# Predictions of a model fitted to DFT (not simulated directly)

[ML-DFT (r2SCAN)] intermetallic Sc3Zr4In (Amm2, No. 38): opaque-surface solar absorptance α_sol = 39.9 %
[ML-DFT (r2SCAN)] scandium cobalt iodide (Sc2Co2I) (P63/mmc, No. 194): opaque-surface solar absorptance α_sol = 54.4 %
[ML-DFT (r2SCAN)] chromium copper iridium silicide (CrCuIrSi) (F-43m, No. 216): opaque-surface solar absorptance α_sol = 47.2 %
[ML-DFT (r2SCAN)] intermetallic La2MnZn5 (Cmcm, No. 63): opaque-surface solar absorptance α_sol = 36.5 %
[ML-DFT (r2SCAN)] Mg4Au2Ga3 (C2/m): opaque-surface solar absorptance α_sol = 24.9 %
[ML-DFT (r2SCAN)] intermetallic HfMo10Pt (P-31m, No. 162): opaque-surface solar absorptance α_sol = 32.5 %
[ML-DFT (r2SCAN)] Te2GaAl6 (Immm, No. 71): opaque-surface solar absorptance α_sol = 30.8 %
[ML-DFT (r2SCAN)] intermetallic LaZr3Ga5Cu (P4/mmm, No. 123): opaque-surface solar absorptance α_sol = 42.6 %
[ML-DFT (r2SCAN)] intermetallic Y4Cu3Au (P4/mmm, No. 123): opaque-surface solar absorptance α_sol = 38.2 %
[ML-DFT (r2SCAN)] AlNbTe (P4/nmm): opaque-surface solar absorptance α_sol = 55.9 %
[ML-DFT (r2SCAN)] hafnium tin sulfide (HfSnS2) (R-3m, No. 166): opaque-surface solar absorptance α_sol = 44.7 %
[ML-DFT (r2SCAN)] La2Au5Pd3 (Ibam): opaque-surface solar absorptance α_sol = 42.6 %
[ML-DFT (r2SCAN)] Tl10Zn5Ir2Pd5Rh3 (Cmmm): opaque-surface solar absorptance α_sol = 37.9 %
[ML-DFT (r2SCAN)] niobium aluminum indium boride (Nb3AlInB9) (Pm-3m, No. 221): opaque-surface solar absorptance α_sol = 38.5 %
[ML-DFT (r2SCAN)] intermetallic Sr14La11Zn9Ru (Cmcm, No. 63): opaque-surface solar absorptance α_sol = 38.0 %
[ML-DFT (r2SCAN)] intermetallic CuAl2Pd (P63/mmc, No. 194): opaque-surface solar absorptance α_sol = 36.9 %
[ML-DFT (r2SCAN)] intermetallic Ca5PdAu2 (I4/mcm, No. 140): opaque-surface solar absorptance α_sol = 33.1 %
[ML-DFT (r2SCAN)] iron copper germanide (FeCu2Ge3) (R-3c, No. 167): opaque-surface solar absorptance α_sol = 35.6 %
[ML-DFT (r2SCAN)] Mg8Al (I4/mmm): opaque-surface solar absorptance α_sol = 10.8 %
[ML-DFT (r2SCAN)] Ru12Co4Nb9Ti3Mg4 (P21/c, No. 14): opaque-surface solar absorptance α_sol = 41.0 %
[ML-DFT (r2SCAN)] intermetallic MgNiPd6 (P4/mmm, No. 123): opaque-surface solar absorptance α_sol = 29.1 %
[ML-DFT (r2SCAN)] Y6Si2Se3S (C2/m, No. 12): opaque-surface solar absorptance α_sol = 60.8 %
[ML-DFT (r2SCAN)] lanthanum rhodium copper boride (LaRh2Cu2B) (P4/mmm, No. 123): opaque-surface solar absorptance α_sol = 45.9 %
[ML-DFT (r2SCAN)] Ca3ScMnGe2Pd2 (Pm, No. 6): opaque-surface solar absorptance α_sol = 51.6 %
[ML-DFT (r2SCAN)] intermetallic In3Cu (Pnma, No. 62): opaque-surface solar absorptance α_sol = 16.7 %
[ML-DFT (r2SCAN)] Y5Al3Zn5TePd2 (Fm-3m, No. 225): opaque-surface solar absorptance α_sol = 43.2 %
[ML-DFT (r2SCAN)] intermetallic Hg8Pb3 (P-1, No. 2): opaque-surface solar absorptance α_sol = 29.2 %
[ML-DFT (r2SCAN)] Mg2RhZn6 (P-3m1): opaque-surface solar absorptance α_sol = 28.1 %
[ML-DFT (r2SCAN)] Zr4SbNP2 (P-6m2, No. 187): opaque-surface solar absorptance α_sol = 45.5 %
[ML-DFT (r2SCAN)] intermetallic Sr2ScAg3Sn4 (P-4m2, No. 115): opaque-surface solar absorptance α_sol = 46.0 %
[ML-r²SCAN+rVV10] intermetallic ScAg3GaBi3 (P63/mmc, No. 194): opaque-surface solar absorptance α_sol = 34.1 %
[ML-DFT (r2SCAN)] PdGa6Ti3Hf2Sr6 (R3m, No. 160): opaque-surface solar absorptance α_sol = 47.9 %